Ba₃CaFeNi₇P₂₆ in I-4m2; ML-r2SCAN meta-GGA; slope of ln(magnetic moment) vs. ln(volume) 3.53
F₆NiSn₂ in C2/c; ML-r²SCAN+U; slope of ln(magnetic moment) vs. ln(volume) -0.01